Q: What does ML-r²SCAN give for the (130) surface of In2Ga3Ag9 [Cmcm]?
A: The ΔE_CO* (r2SCAN) is -0.41 eV.